Machine-learning estimates, not calculations

surrogate HSE06 run on cubic gallium phosphide (#216), diffusion of interstitial vanadium, zinc-blende, 1+ charge state finished: migration barrier = 1.03 eV
surrogate r2SCAN run on hexagonal beryllium oxide (#186), diffusion of interstitial S, wurtzite, 2- charge state finished: migration barrier = 2.33 eV
ML-HSE06 run on cubic silicon carbide (#216), diffusion of interstitial Sr, 3C, 2+ charge state finished: migration barrier = 2.33 eV
ML-r2SCAN run on ZnSe (F-43m), Ga migration by the interstitial mechanism, zinc-blende, charge +1 finished: migration barrier = 0.94 eV
estimated r2SCAN run on hexagonal silicon nitride (#176), diffusion of interstitial Zn, β-phase, neutral charge state finished: migration barrier = 0.12 eV
ML-estimated HSE06 run on orthorhombic disilicon dinitride oxide (#36), diffusion of interstitial Mo, orthorhombic, 3+ charge state finished: migration barrier = 0.92 eV
estimated r2SCAN run on tetragonal tin dioxide (#136), diffusion of interstitial Sc, rutile, 3+ charge state finished: migration barrier = 0.58 eV
estimated HSE06 run on hexagonal tungsten disulfide (#194), diffusion of interstitial Ge, bulk 2H, 2+ charge state finished: migration barrier = 1.26 eV
ML-r2SCAN run on orthorhombic yttrium fluoride (#62), diffusion of interstitial As, orthorhombic, 3+ charge state finished: migration barrier = 1.72 eV
ML-predicted HSE06 run on Al2O3 (R-3c), Ge migration by the interstitial mechanism, corundum, charge +2 finished: migration barrier = 2.46 eV
ML-r2SCAN run on monoclinic zirconia (#14), diffusion of interstitial Mo, monoclinic, 6+ charge state finished: migration barrier = 2.21 eV
estimated HSE06 run on cubic yttrium oxide (#206), diffusion of interstitial B, bixbyite, 3+ charge state finished: migration barrier = 2.12 eV
ML-predicted HSE06 run on cubic zinc sulfide (#216), Zn-vacancy-assisted migration of Zn-site Si, zinc-blende, 2- charge state finished: migration barrier = 1.98 eV
estimated r2SCAN run on cubic cadmium telluride (#216), Cd-vacancy-assisted migration of Cd-site Nb, zinc-blende, 1+ charge state finished: migration barrier = 1.73 eV
ML-estimated r2SCAN run on tetragonal hafnium silicate (#141), diffusion of interstitial Ag, zircon-type, 2+ charge state finished: migration barrier = 0.31 eV
estimated r2SCAN run on GaSb (F-43m), Zr migration by the interstitial mechanism, zinc-blende, charge +4 finished: migration barrier = 1.56 eV